Machine-learning estimates, not calculations

Compound  Space group  System  Functional  Remark  Result
4H-silicon carbide  #186  complex of substitutional chlorine on the carbon site and substitutional aluminum on the silicon site  surrogate DFT-HSE06  shallow levels aren't counted  E(0/−) - E_VBM 2.94 eV
monoclinic hafnium dioxide  #14  complex of substitutional niobium on the hafnium site and substitutional manganese on the hafnium site  ML-DFT-HSE06  shallow levels aren't counted  E(−/2−) - E_VBM 4.25 eV